Estimates, from a fitted model

# ML-estimated fusion temperature [K]; ML-estimated linear thermal expansion coefficient [10⁻⁶/K]; ML-estimated thermal conductivity [W/(m K)]
I-42m Ag2HgS4Si: 1128, 5.6, 0.427
thulium orthoniobate (P2/c): 2075, 8.4, 2.92
CaIr2Si2: 2164, 9.5, 38.1
Ga10Te11S8: 1075, 13.8, 1.55
Cs2Pd3O4: 1255, 20.2, 2.68
B4AsCl9: 275, 29.3, 1.81
POs3: 2089, 6.6, 13.3
CdFe2F8: 980, 13.2, 3.05
TbMn4Si8: 1570, 11.3, 6.1
In5Sb3S3: 943, 9.4, 1.78
Ba2Mg(AlO3)2: 1894, 10.9, 2.28
carbon diselenide: 288, 29.6, 4.44
TiP5: 1120, 9.9, 5.1
ScTc2: 2170, 6.8, 20.8
YbIn2: 1262, 18.2, 9.9
KAgIBr: 695, 33.2, 0.337
LiCdCl3: 705, 28.1, 1.11
LuRbF4: 1308, 17.6, 2.24
Co2O3: 1777, 8.1, 17.2
GeB4Se7: 922, 11.6, 3.56
WOBr4: 516, 28.3, 1.00
Er3SbBr12: 776, 24.8, 0.50
BaCd12Te3Se10: 1388, 5.8, 1.33
YbAs2Pd2: 1468, 16.2, 18.4